In place of calculations or measurements, all entries below give a machine-learned model's estimate of what the named method would yield. Some random noise has been added.

Property: relaxed work of separation (impurity left on the energetically preferred surface); system: silver (001) on fluorite-structured cobalt disilicide (111) with 2.0 O atoms per square nanometre trapped beneath the film (remark: not checked against measurements); estimated r²SCAN value: about 1.2 J m-2.
For a system consisting of the Fe interstitial at the plane of contact between NbNi3 and silicon (111) (remark: an idealized interface), the estimated r²SCAN best-site segregation energy is -2.1 eV.
The estimated r2SCAN+rVV10 relaxed separation energy per unit area for the interface between antimony (0001) and B-terminated aluminium diboride-structured zirconium diboride (0001) containing 2.9 O atoms per square nanometre (remark: this method has passed no lab check, and failed one on pairs that react) is 0.9 J m-2.
Estimated interstitial trapping energy (energy before capture minus energy after, neutral charge states throughout) for the Ti interstitial bound to a vacancy decorated with three Bi on adjacent substitutional sites in diamond-cubic Ge (Fd-3m) (estimated HSE06): 1.52 eV.
Applied to substitutional C on the O site complexed with substitutional N on the O site (C_O–N_O) in α-SnO (P4/nmm, #129), estimated HSE06 gives the association energy for neutral defects (> 0 is attractive) as 0.0 eV.
The estimated r²SCAN data give the segregation energy (negative when the best interface site is more stable than a site inside the semiconductor) for the a-TiO2/germanium (100) interface with one W atom in an interstitial position (remark: an idealized interface; a learned potential made the glass) as -3.2 eV.
If you need the binding energy (positive if bound) for neutral pair from neutral constituents for interstitial F next to interstitial Ru in zinc-blende InP (F-43m), estimated HSE06 gives 1.2 eV.
For a boron monovacancy next to a phosphorus-for-boron substitution in cubic BAs, the estimated HSE06 Eb (energy cost of separating the pair) for neutral pair from neutral constituents is about 2.38 eV.
What does estimated r²SCAN give for the segregation energy per dopant atom of interstitial Ta at the interface of yttrium on silicon (110) (remark: an idealized interface)? -3.36 eV.
In this work, the solute segregation energy (energy with the dopant at its preferred interface site less that with it in the semiconductor) for the a-AlLaO3/germanium (100) interface with Si substituting for Ge (remark: an idealized interface; a learned potential made the glass) at the estimated r²SCAN level is about -2.0 eV.
[estimated HSE06] The binding energy (energy cost of separating the pair) for neutral defects for vanadium on Zn's site next to interstitial Mn in wurtzite ZnO (P63mc) is 2.1 eV.
We report the estimated HSE06 stepwise interstitial binding energy for the vacancy-centred SbV cluster in diamond cubic Si (Fd-3m) with one Pt atom in an interstitial position attached (remark: all defects neutral) as about 3.8 eV.
